a-(Ta2O5)0.69(Ga2O3)0.31
functional: ML-r2SCAN+rVV10
remark: a learned potential made the glass
mass density (ρ): 6.87 g/cc

a-(In2O3)0.394(SnO2)0.273(Al2O3)0.121(ZnO)0.212
functional: ML-r2SCAN+rVV10
remark: a learned potential made the glass
mass density (ρ): 6.20 g/cc

a-Te0.97Hf0.03O0.181N1.213
functional: ML-r2SCAN+rVV10
remark: a learned potential made the glass
mass density (ρ): 5.00 g/cc

a-(In2O3)0.316(ZnO)0.474(SiO2)0.211
functional: ML-r2SCAN+rVV10
remark: a learned potential made the glass
mass density (ρ): 5.76 g/cc

a-(P2O5)0.887(SiO2)0.113
functional: ML-r2SCAN+rVV10
remark: a learned potential made the glass
mass density (ρ): 2.55 g/cc

amorphous Ge31Sb33S22Se14
functional: ML-r2SCAN+rVV10
remark: a learned potential made the glass
mass density (ρ): 4.86 g/cc

a-Al0.65Sr0.35O1.082N0.162
functional: ML-r2SCAN+rVV10
remark: a learned potential made the glass
mass density (ρ): 3.61 g/cc

Co90Mg5Fe5 amorphous alloy
functional: ML-r2SCAN meta-GGA
remark: a learned potential made the glass
mass density (ρ): 8.34 g/cc

amorphous Ni62Si13Ti25
functional: ML-r2SCAN meta-GGA
remark: a learned potential made the glass
mass density (ρ): 7.15 g/cc

a-(HfO2)0.693(MgO)0.17(Ta2O5)0.085(Al2O3)0.051
functional: ML-r2SCAN+rVV10
remark: a learned potential made the glass
mass density (ρ): 8.21 g/cc

a-Ge28Sb19Te42Se11
functional: ML-r2SCAN+rVV10
remark: a learned potential made the glass
mass density (ρ): 5.54 g/cc

a-BaO
functional: ML-r2SCAN+rVV10
remark: a learned potential made the glass
mass density (ρ): 5.54 g/cc